Q: What does ML-PBEsol give for Ti2V2GaC3 (space group P6_3/mmc)?
A: The shear modulus is 158 GPa.

Task: estimate the ML-r2SCAN+rVV10 result for melt-quenched amorphous Ba0.6B0.23Zn0.17O1.018N0.065 (remark: a learned potential made the glass).
Answer: formation energy -2.7 eV/atom

Q: What does ML-r²SCAN give for Ti3Pd on an a-ZrO2 substrate, with 4.5 interfacial O atoms per nm² (remark: a learned potential made the glass)?
A: The unrelaxed work of separation is 4.1 J/m².

Task: estimate the ML-r2SCAN+rVV10 with HSE06 band edges result for a nitrogen dopant on a tellurium site in AgZn2AlTe4 (space group I-42m) (remark: further charges may be stable).
Answer: transition level above valence band (0/-1) 0.0 eV